Estimated by a model fitted to DFT

{"formula": "monoclinic HfO2", "case": "Be–Li complex (Be_i–Li_i)", "xc": "ML-estimated HSE06", "binding energy (positive if they attract) (between neutral defects) [eV]": 0.47}
{"formula": "4H-SiC", "case": "F–Cr complex (F_C–Cr_i)", "xc": "estimated HSE06", "binding energy (positive if they attract) (Fermi level at the valence band's top) [eV]": -1.91}
{"formula": "alpha-quartz SiO2", "case": "Nb–Te complex (Nb_Si–Te_O)", "xc": "ML-estimated HSE06", "binding energy (positive if they attract) (Nb_Si(+1) + Te_O(+1) → Nb_Si–Te_O(+2)) [eV]": 0.09}
{"formula": "bixbyite In2O3", "sg": "Ia-3", "case": "Be on In's site next to Hf on In's site", "xc": "ML-HSE06", "binding energy (positive if they attract) (between neutral defects) [eV]": 1.99}
{"formula": "monoclinic ZrO2", "case": "Ti–Ti complex (Ti_Zr–Ti_Zr)", "xc": "surrogate HSE06", "binding energy (positive if they attract) (Ti_Zr(0) + Ti_Zr(+1) → Ti_Zr–Ti_Zr(+1)) [eV]": 0.17}